# A fitted model's guesses (not first-principles results)

ML-r2SCAN meta-GGA run on hexagonal RaSiTeO6 (P-6c2) finished: m_e* = 0.52 mₑ
ML-HSE06 hybrid DFT run on Sr2GaGeN (P21/m) finished: m_e* = 0.46 mₑ